Machine-learning estimates, not calculations

AlF₃(011̄2)/GeSe(100) interface; ML-r2SCAN+rVV10; work of separation W_sep: 0.22 J/m^2